Machine-learning estimates.

Fe8Ir3Cu [No. 129] was studied in ML-DFT (r2SCAN), where its maximum local magnetic moment equals 3.2 μB.